Every entry in this file is a machine-learned estimate of what the listed functional would return, not a calculated or measured result. Some random noise has been added.

What does ML-predicted HSE06 give for the overall cluster binding energy (all species neutral, positive when more stable than the fully separated parts) of the vacancy-dopant cluster SBi3V in silicon? 8.2 eV.
For one Cl atom in an interstitial position in the first coordination shell of Cl at an interstitial site in Ge (remark: all defects neutral), the binding energy expected from ML-predicted HSE06 is about -0.2 eV.
The stepwise interstitial binding energy that ML-predicted HSE06 assigns to Cl at an interstitial site trapped by the Zn2V cluster in silicon (remark: all defects neutral) is about 5.25 eV.
ML-predicted HSE06 puts the pairing energy (isolated neutral defects minus neutral pair, positive if bound) for W at an interstitial site immediately neighbouring one Cr atom in an interstitial position in SiGe (F-43m) at 1.04 eV.
